Estimates, from a fitted model

The ML-estimated volume per atom of NaCuW2O8 is generally given as 11.2 Å³.

The ML-estimated volume per atom of ScNdPt is generally given as 23 Å³.

The ML-estimated volume per atom of Mn3PdP0.2225Ga0.6675 is generally given as 13.2 Å³.

The ML-estimated volume per atom of Ge2Mo4P6O25 is generally given as 13.5 Å³.

The ML-estimated volume per atom of ScKTe2O6 is generally given as 15.7 Å³.

The ML-estimated volume per atom of ErCCl [C2/m] is generally given as 19.4 Å³.

The ML-estimated volume per atom of LiAg3ReS4 [No. 215] is generally given as 22 Å³.

The ML-estimated volume per atom of LiSbI6C4O2F4 is generally given as 24 Å³.

The ML-estimated volume per atom of Fe6H5IBr2 is generally given as 13.6 Å³.

The ML-estimated volume per atom of Rb5Ga3H14 is generally given as 17.8 Å³.

The ML-estimated volume per atom of Os1.6Fe0.4B3 is generally given as 9.4 Å³.

The ML-estimated volume per atom of K2NdGa4Sb5S16 is generally given as 25 Å³.